- LiZn8FeCo6Au3 [Pmm2]: ML-r²SCAN absorption of a small sphere in water (700 to 1350 nm) 4.60 μm²/μm³
- LaCoPt [I212121]: ML-r²SCAN width of hyperbolic range 0.000 eV